Machine-learning estimates, not calculations

| compound | method | remark | work of separation per unit area [J m-2] |
|---|---|---|---|
| P-421c Pd4S(100) on I4mm BaSrTi2O6(100) [perovskite (110)] | ML-predicted r2SCAN+rVV10 | this method failed a lab check: work of separation | 1.2 |